Estimated by a model fitted to DFT

| Crystal | Theory | Remark | Result |
|---|---|---|---|
| I4/mmm KrF2(101) on Cmc21 BaZnF4(110) | ML-estimated r2SCAN+rVV10 | - | separation work 0.37 J/m2 |
| lead(001)/magnesium gallate (001) | ML-estimated r2SCAN+rVV10 | this method failed a lab check: a work of adhesion's change between two substrates | ideal work of separation (W_sep) 0.44 J/m2 |
| P63/mmc Mg(10-11) on P-3m1 Ho2O2Se(01-11) | ML-estimated r2SCAN+rVV10 | this method failed a lab check: work of separation | separation work 1.17 J/m2 |
| Pm-3m LaCd(100) on Fm-3m Th(100) | ML-estimated r2SCAN+rVV10 | - | separation work 1.74 J/m2 |
| cubic TmAu(110) deposited on α2-Ti3Al(0001) | ML-estimated r2SCAN+rVV10 | - | separation work 2.92 J/m2 |
| Al3Sc(111)/Si-terminated ruthenium monosilicide (111) | ML-estimated r2SCAN+rVV10 | this method has passed no lab check, and failed one on pairs that react | ideal work of separation (W_sep) 2.57 J/m2 |
| ZrSi2-type hafnium digermanide (010) deposited on orthorhombic ruthenium diphosphide (101) | ML-estimated r2SCAN+rVV10 | this method failed a lab check: work of separation | separation work 3.13 J/m2 |
| Cu3Au-type PaIr3(100) deposited on tetragonal copper zinc germanium selenide (001) | ML-estimated r2SCAN+rVV10 | this method failed a lab check: work of separation | separation work 1.86 J/m2 |